Neural-network predictions for materials that may not exist.

Within ML-r²SCAN, NiCo4Ga2 (R-3m, rhombohedral) is found to have a shear modulus of 77 GPa.

Within an ML model of a learned potential, amorphous 40.7SrO–35.8SiO2–13.6Al2O3–9.9Sc2O3 (mol%) is found to have a density of 3.46 g/cm³.

Within ML-r²SCAN, IrPdSn(2 1 0) (Pnma, orthorhombic) is found to have a work function of 4.76 eV.

Within ML-r²SCAN, MgSi3SnN6 (C2/m) is found to have a static dielectric constant of 10.8.

The Mo_Tc defect in Ba2TcO4 (I4/mmm, tetragonal) was studied in ML-HSE06 (remark: further charges may be stable), where its transition level above valence band (+1/0) equals 0.99 eV.

NiAl(110) on RuO2(110) (rutile structure) was studied in ML-r2SCAN+rVV10 (remark: this method failed a lab check), where its work of separation equals 2.59 J/m².

amorphous Al0.46B0.37Si0.17O0.965N0.413 was studied in ML-r2SCAN+rVV10 (remark: a learned potential made the glass), where its density equals 2.66 g/cm³.

Within ML-r²SCAN, the (100) surface of NaNiAsWO6 (Pna21) is found to have an ionization potential of 6.08 eV.

Within ML-HSE06, NaV5O7 (P21/c) is found to have an estimated band gap of 1.13 eV.

The Mg_i defect in lithium niobate-type magnesium metagermanate was studied in ML-r2SCAN with HSE06 band edges (remark: further charges may be stable), where its transition level above valence band (+1/0) equals 4.55 eV.

Within ML-r²SCAN, Sb in Ti at 650 K is found to have a free energy of segregation to grain boundaries of -0.31 eV.

Within ML-r2SCAN with HSE06 band edges, the Ni_Os defect in OsO4 (osmium tetroxide) (I-42m, tetragonal) (remark: further charges may be stable) is found to have a transition level above valence band (0/-1) of 2.57 eV.

The V_As defect in AlCd3As7 (F-43m, cubic) was studied in ML-r2SCAN with HSE06 band edges (remark: further charges may be stable), where its transition level above valence band (0/-1) equals 0.76 eV.

Sb on Sn's site in ZnSnF6 (R-3) was studied in ML-r2SCAN with HSE06 band edges (remark: further charges may be stable), where its transition level above valence band (+1/0) equals 5.10 eV.

Lu3IrO6 (R3, rhombohedral) was studied in ML-HSE06, where its estimated band gap equals 3.97 eV.

ZnAl2GeN4 (I-42m, tetragonal) was studied in ML-r²SCAN, where its electronic permittivity by r2SCAN equals 4.81.

Within ML-r²SCAN, BaTa2NbNO7 (C2/c, monoclinic) is found to have a hole mass of 2.45 m_e.

Within ML-r2SCAN+rVV10 with HSE06 band edges, a film of AgLaOS(102) on Cu2ZnSnS4(001), fit 2 is found to have a valence offset (film less substrate) of -0.43 eV.

Within ML-PBEsol, CdTi6N4 (Cmcm) is found to have a formation energy of -1.48 eV/atom.

Within ML-r2SCAN+rVV10, Al32PN31 (P-43m, cubic) is found to have a bulk modulus of 202 GPa.

Within ML-r2SCAN+U and HSE06, ordered K0.8NaLi1.2VO4 (P1, triclinic) is found to have a static dielectric constant of 7.8.

Within ML-r2SCAN+rVV10 with HSE06 band edges, ScAl3(110) on top of ZnSb2O6(100) (remark: this method failed a lab check) is found to have an electron barrier of -0.58 eV.

Within ML-r²SCAN, Ba2CdB6O12 (C2/m) is found to have an electron effective mass of 0.60 m_e.

Within ML-r2SCAN+rVV10, Cd3Se2S (P-3m1, trigonal) (temp. 300 K) is found to have an isotopically pure lattice thermal conductivity of 1.74 W/(m K).

Sc2MoN4 (Pnma, orthorhombic) was studied in ML-r2SCAN+rVV10, where its bulk modulus equals 161 GPa.

The Li_i defect in HgCd2Se2S (Cmc21, orthorhombic) was studied in ML-HSE06 (remark: further charges may be stable), where its transition level above valence band (+1/0) equals 1.21 eV.

The Cr_Te defect in Mg2ZnTe3 (Cc, monoclinic) was studied in ML-r2SCAN+rVV10 with HSE06 band edges (remark: further charges may be stable), where its transition level above valence band (0/-1) equals 1.51 eV.

amorphous Sn32Hf11Te36S21 was studied in ML-r²SCAN (remark: a learned potential made the glass), where its static dielectric constant equals 32.8.

Within ML-r²SCAN, YPd7Sn2 (I4/mmm, tetragonal) is found to have an estimated band gap of 0.00 eV.

Within ML-r2SCAN with HSE06's shift, amorphous Si59Zr24P17 oxide (remark: a learned potential made the glass; this method failed a lab check) is found to have an estimated Tauc gap of 6.00 eV.

Within ML-r²SCAN, Sc2ZrAlO (P4/mmm, tetragonal) is found to have an estimated band gap of 0.00 eV.

IrSiO4 (I41/amd, tetragonal) was studied in ML-r2SCAN0, where its static dielectric constant equals 9.9.